ML estimates for real and hypothetical materials (not simulated directly).

Calculations on CaY2RhTe6 (space group P21/c) with ML-DFT (r2SCAN) yield a vibrational free energy at 298 K of -54 meV atom⁻¹.
With ML-DFT (r2SCAN), we obtain for La2RhAs (space group #38) an estimated fundamental gap including spin–orbit effects of 0.0 eV.
Calculations on ZnIr6Ag (space group P4/mmm) with ML-DFT (r2SCAN) yield an imaginary part of the dielectric constant due to interband transitions at 3 eV of 15.
Calculations on CuCa2P2O8 (space group #14) with ML-r2SCAN+U yield an optical anisotropy Δn (589 nm) of 0.09.
With ML-r2SCAN+rVV10 shifted to the HSE06 gap, we obtain for CsCu7Si4Se12 (space group Fmm2) an ideal solar cell efficiency η (thickness L = 0.5 μm, direct absorption) of 18 %.
With ML-DFT (r2SCAN), we obtain for Gd5ZnIn4 (space group #123) a vm of 2.1 km s⁻¹.
Calculations on CoIr4Si10 (space group I4/mmm) with ML-DFT (r2SCAN) yield an ωp,min of 4.5 eV.
With ML-DFT (r2SCAN), we obtain for LaCrSn (space group #62) a vibrational free energy at 1000 K of -470 meV atom⁻¹.
Calculations on YV2CoCu5Pd8 (space group #63) with ML-DFT (r2SCAN) yield a cell volume per atom of 14 A^3/atom.
Calculations on Ac2Au2Pb (space group P4/mbm) with ML-DFT (r2SCAN) yield a density of states at the Fermi level of 0.52 per eV per atom.
With ML-DFT (r2SCAN), we obtain for a (0001)-oriented surface of Sr3Co4P4Pt2N2 (space group #160) a scalar surface stress ½ Tr f (positive if tensile) of 1.0 N/m.
With ML-DFT (r2SCAN), we obtain for ScCrRuIn (space group Pmmm) a solar-weighted absorptance of an optically thick sample of 47 %.
Calculations on the monoclinic LaNbO4 (110)/fluorite CaF2 (111) interface with ML-r2SCAN+rVV10 yield an interface dipole potential step ΔV of -0.7 eV.
Calculations on Ba2RaSr2LaN3 (space group P3m1) with ML-r2SCAN+rVV10 yield an imaginary part of the dielectric constant due to interband transitions at 2 eV of 3.7.
With ML-DFT (r2SCAN), we obtain for La2HfO4 (space group #160) an αe of 1.3.
Calculations on wurtz-stannite Cu2ZnSiS4 with ML-hybrid DFT (HSE06) yield a reflectance R (hν < Eg) of 0.18.